Crystal	Functional	Unrelaxed work of adhesion [J/m²]
antimonene monolayer in contact with Cu (100)	ML-r2SCAN+rVV10	1.25